Estimates, from a fitted model

For each compound: ML-estimated atomic volume [Å^3]; ML-estimated bulk modulus K [GPa]; ML-estimated Debye temperature θ_D [K]; ML-estimated energy of formation [eV/atom]; ML-estimated elastic modulus E [gigapascals]
CaPt8: 15.76, 226, 248, -0.30, 197
hexagonal Sr0.4Mn4.6Si3 (P6_3/mcm): 13.63, 125, 527, -0.37, 213
Fe1.4Ni1.6P2O8 (P21/c): 11.04, 96, 509, -2.08, 126
ZnGeF6 (Fm-3m): 12.75, 46.0, 388, -2.71, 84
CuHf: 16.91, 123, 253, -0.19, 134
La0.8Ta0.2: 33.4, 34.4, 151, 0.04, 46.8
Pr2Mn3.4Te13.6C1.77: 28.0, 34.1, 168, -0.46, 39.2
AlBrF4In2Se2: 21.1, 31.3, 205, -2.05, 41.5
V3Ca: 18.55, 79, 288, 0.14, 75
C11H8Cl0.3Br1.7: 11.79, 9.9, 220, 0.05, 11.0
AgAlSr: 25.4, 49.2, 237, -0.28, 59
SrHoTlS3: 26.2, 46.7, 226, -1.90, 69
Ag2F4Mn: 14.09, 64, 225, -1.89, 41.1
ClO8Pb2Te2V: 16.33, 40.5, 234, -1.52, 56
KCu2Te2: 25.5, 34.2, 177, -0.49, 32.9
InSnY4: 28.3, 59, 246, -0.59, 83